Source of all values: a machine-learned model estimating the named method's output, not calculations or measurements. Some random noise has been added.

At the ML-predicted r²SCAN level, the segregation energy (energy change on moving the dopant from inside the semiconductor to its most stable interface site) for an extra Sc atom between lattice sites at the interface of Ge (111) with an overlayer of ZrSi2 (remark: an idealized interface) is -2.3 eV.
Result for Sn occupying one Si site located at the Si (110)/Y boundary (remark: an idealized interface), ML-predicted r²SCAN level, segregation energy (dopant energy at the best interface site minus that inside the semiconductor): -0.6 eV.
Modelling a single Mg atom replacing Si at the boundary between Si (110) and a film of NbB2 (AlB2 type) (remark: an idealized interface) with ML-predicted r²SCAN, one finds that the interface segregation energy is -3.6 eV.
The segregation energy (minimum dopant energy over interface sites minus its energy within the semiconductor) that ML-predicted r²SCAN assigns to substitutional C located at the Si (110)/Os boundary (remark: an idealized interface) is -0.45 eV.
With exchange and correlation described by ML-predicted r²SCAN, the interfacial segregation energy (energy at the preferred interface site, taking the semiconductor interior as zero) for substitutional Mg on the Si site at the junction of LaGe (relaxed from COD 7222537) and Si (001) (remark: an idealized interface) is -2.4 eV.
